Surrogate-model predictions

Within estimated r²SCAN+rVV10, P21/m V2O5(001) on R-3m Bi2Se3(0001) is found to have an interfacial work of separation of 0.21 J m-2. Within estimated r²SCAN+rVV10, NaInSe2(01-12)/Ag2BaSnS4(100) is found to have an interfacial work of separation of 0.95 J m-2. Within estimated r²SCAN+rVV10, CaAl4O7(100)/Rb2PtC2(11-20) is found to have an interfacial work of separation of 1.17 J m-2. Within estimated r²SCAN+rVV10, NbRu(101)/RbIO3(11-20) (remark: this method failed a lab check: work of separation) is found to have an interfacial work of separation of 3.47 J m-2. Within estimated r²SCAN+rVV10, Bi2Ir2O7(100)/YbHg(100) is found to have an interfacial work of separation of 3.74 J m-2. CaAg(010)/Ag2BaSnS4(100) was studied in estimated r²SCAN+rVV10 (remark: this method failed a lab check: work of separation), where its interfacial work of separation equals 1.39 J m-2. Within estimated r²SCAN+rVV10, LaRu2(111)/hexagonal Co(0001) is found to have an interfacial work of separation of 2.96 J m-2. Within estimated r²SCAN+rVV10, Li(110)/wurtzite-type ZnO(11−20) (remark: this method failed a lab check: a work of adhesion's change between two substrates) is found to have an interfacial work of separation of 1.85 J m-2. Fm-3m LuS(100) on Fm-3m DyH2(110) was studied in estimated r²SCAN+rVV10, where its interfacial work of separation equals 1.01 J m-2. Within estimated r²SCAN+rVV10, Ru(0001)/Sn-terminated orthorhombic perovskite-type SrSnO3(010) (remark: this method failed a lab check: a work of adhesion's change between two substrates) is found to have an interfacial work of separation of 2.29 J m-2. YNi2(110)/Ti3Se4(10-10) was studied in estimated r²SCAN+rVV10, where its interfacial work of separation equals 2.08 J m-2. Fm-3m Ni(110) on I-42d SiO2(110) was studied in estimated r²SCAN+rVV10 (remark: this method failed a lab check: work of separation), where its interfacial work of separation equals 2.01 J m-2.